At the ML model of a learned potential level, amorphous Si8As23Sb21Te13Se35 shows a mass per unit volume of 4.72 g/cm^3. According to ML-r2SCAN meta-GGA, amorphous Hf0.51Nb0.49O0.898N0.898 (remark: a learned potential made the glass) has a static relative permittivity εr of 28.1. According to ML-r2SCAN meta-GGA, the Ag3Ca–amorphous Al2O3 interface (remark: a learned potential made the glass; this method failed a lab check) has a Φm,eff of 3.44 eV. According to ML-r2SCAN+rVV10, InBO3 (10-14) with a LaZn5 (0001) overlayer (remark: this method failed a lab check) has an ideal work of separation of 1.56 J m-2. According to ML-r2SCAN meta-GGA, Y15ScO24 in C2 has an ε(0) of 12.9. According to ML-r2SCAN meta-GGA, CaCuF6 in P-1 has a shear modulus G of 19.6 GPa. At the ML-r2SCAN+rVV10 level, C11H16N4O5 in P21 shows a compression modulus of 15.3 GPa. At the ML-r2SCAN meta-GGA level, Y3Dy3Si4O17 in P2/c (remark: without LO-TO splitting) shows an ω_max(Γ) of 1058 cm^-1.